Q: What does ML-HSE06 give for BeCsPO3F2 (space group P213, no. 198)?
A: The high-frequency dielectric constant ε∞ is 2.12.

Task: estimate the ML-HSE06 result for Ga3H5 (space group P-1).
Answer: high-frequency dielectric constant ε∞ 4.70

Q: What does ML-HSE06 give for RuTa2F12 (space group P-1, no. 2)?
A: The high-frequency dielectric constant ε∞ is 2.38.

Q: What does ML-HSE06 give for GaTlK2Se4O12 (space group Pnma, no. 62)?
A: The high-frequency dielectric constant ε∞ is 3.12.

Q: What does ML-HSE06 give for AgAl2F8·2H2O (space group C2/c)?
A: The high-frequency dielectric constant ε∞ is 2.25.

Q: What does ML-r2SCAN give for CsAuSnSe3 (space group C2/m)?
A: The r2SCAN electronic dielectric constant is 5.36.

Task: estimate the ML-r²SCAN and HSE06 result for W2UK2O10 (space group Pnma, no. 62).
Answer: high-frequency dielectric constant ε∞ 3.59

Q: What does ML-HSE06 give for HfCaGe2O7 (space group C2, no. 5)?
A: The high-frequency dielectric constant ε∞ is 3.22.